A fitted model's guesses for real and hypothetical materials (not first-principles results)

With ML-HSE06, we obtain for orthorhombic Cs2KTm3Be3Se9 (space group Cmcm, orthorhombic) a refractive index of 2.25.
With ML-r²SCAN and HSE06, we obtain for tetragonal Ca2MgWO6 (space group I4/m, tetragonal) a refractive index of 1.97.
With ML-HSE06, we obtain for Sc5C3N (space group P63/mmc) a refractive index of 3.18.
With ML-HSE06, we obtain for In2Bi5Mo5S16 (space group C2) a refractive index of 3.37.
With ML-r2SCAN, we obtain for orthorhombic La5Gd3O12 (space group Pmm2, orthorhombic) a refractive index of 2.02.
With ML-r2SCAN, we obtain for monoclinic TlYF4 (space group P21/c, monoclinic) a refractive index of 1.661.
Calculations on orthorhombic Ba3Pa2Ta2ZnO14 (space group Cmm2, orthorhombic) with ML-r2SCAN yield a refractive index of 2.11.
With ML-HSE06, of the electrons alone, at long wavelengths, we obtain for cubic BaHo2O4 (space group Fd-3m, cubic) a refractive index of 1.87.
Calculations on cubic YOH (space group F-43m, cubic) with ML-r2SCAN yield a refractive index of 2.06.
With ML-r²SCAN+U and HSE06, we obtain for monoclinic ZnSe2O5 (space group P2/m, monoclinic) a refractive index of 1.88.
With ML-HSE06, we obtain for monoclinic LiYP4O12 (space group C2/c, monoclinic) a refractive index of 1.584.
With ML-r²SCAN and HSE06, we obtain for hexagonal Nd3ZnGaS7 (space group P63, hexagonal) a refractive index of 2.49.
With ML-r2SCAN, we obtain for Ba2Lu6GaS4O8 (space group P-1) a refractive index of 2.25.
With ML-r2SCAN, we obtain for orthorhombic Sr3Mg9Mn4VO17 (space group Imm2, orthorhombic) a refractive index of 2.01.
With ML-HSE06, we obtain for rhombohedral CdAlAsSe (space group R3m, rhombohedral) a refractive index of 2.68.
Calculations on monoclinic Ba2Ce3O3F9 (space group P21, monoclinic) with ML-r2SCAN yield a refractive index of 1.89.